Estimates, from a fitted model

For each compound: ML-estimated rigidity modulus [GPa]; ML-estimated bulk modulus K [GPa]
K2Li2SiO4 = 29.5 56
Ho$_{2}$Se$_{4}$O$_{11}$ = 21.3 39
Eu$_{2}$W = 17.6 34
CaZr$_{2}$ = 24.0 52
ScYB$_{4}$ = 169 180
SrGeP = 31.8 51
Fm$\bar{3}$m NiRh$_{7}$ = 131 250
Bi$_{0.96}$As$_{0.04}$ = 12.8 35
P2$_{1}$ SiBiF$_{7}$ = 18.7 28
CuPd$_{4}$O$_{5}$ = 37.4 170
Mn$_{2}$AlSi$_{2}$ = 89 130
Al$_{0.96}$Bi$_{1.04}$O$_{3}$ = 69 140
CrFeO$_{4}$ = 43.8 70
Pnma SrZrSe3 = 29.4 62
Nb$_{8.16}$Cr$_{4.84}$ = 59 200
P6$_{3}$/mmc Ho$_{0.8}$Y$_{0.2}$ = 25.7 40
CeSiAsO$_{2}$ = 42.7 80
KBi$_{3}$F$_{10}$ = 23.5 48
Ba$_{2}$O$_{8}$S$_{3}$ = 15.8 39
EuMn$_{2}$In$_{9}$ = 28.1 55
tin tetrachloride (SnCl$_{4}$) = 4.60 8
NaAgTe = 12.9 32
Mg$_{0.97}$Ca$_{0.03}$O$_{2}$H$_{2}$ = 36.6 42
Zn$_{1.1}$Ga$_{1.8}$Ge$_{0.097}$Si$_{0.003}$O$_{4}$ = 72 180
ErTa$_{4}$HO$_{12}$ = 75 170
cubic perovskite CuF$_{3}$Rb = 29.3 54
NaDyF$_{4}$ = 34.3 76
Ba$_{3}$CF$_{10}$ = 16.4 40
SiC2 = 206 240
Sr$_{6}$H$_{2}$CoTe$_{4}$O$_{20}$ = 46.1 110
Mg1.3Sr0.7Si0.49Sn0.5Bi0.01 = 35.0 44
CeMg2 = 19.3 38